scheelite-type thorium germanate
functional: ML-DD-r2SCANH with spin-orbit coupling
energy by which the lowest direct gap exceeds the band gap with the DD-r2SCANH functional: 0.032 eV

HgMg3Te4 (space group C2)
functional: ML-DD-r2SCANH with spin-orbit coupling
energy by which the lowest direct gap exceeds the band gap with the DD-r2SCANH functional: 0.000 eV

Ba9Na8Ca3Pa4S24 (space group C2/c)
functional: ML-DD-r2SCANH with spin-orbit coupling
energy by which the lowest direct gap exceeds the band gap with the DD-r2SCANH functional: 0.026 eV

PtGe2O6 (space group P42/mnm)
functional: ML-DD-r2SCANH with spin-orbit coupling
energy by which the lowest direct gap exceeds the band gap with the DD-r2SCANH functional: 0.019 eV

GeSi4Te6 (space group F-43m)
functional: ML-DD-r2SCANH with spin-orbit coupling
energy by which the lowest direct gap exceeds the band gap with the DD-r2SCANH functional: 0.037 eV

Sr2Ca3Ge2N6 (space group C2/m)
functional: ML-DD-r2SCANH with spin-orbit coupling
energy by which the lowest direct gap exceeds the band gap with the DD-r2SCANH functional: 0.029 eV

BeAl2SiAs4 (space group I-4)
functional: ML-DD-r2SCANH with spin-orbit coupling
energy by which the lowest direct gap exceeds the band gap with the DD-r2SCANH functional: 0.026 eV

AsOH3 (space group I4_1/a)
functional: ML-DD-r2SCANH
energy by which the lowest direct gap exceeds the band gap with the DD-r2SCANH functional: 0.056 eV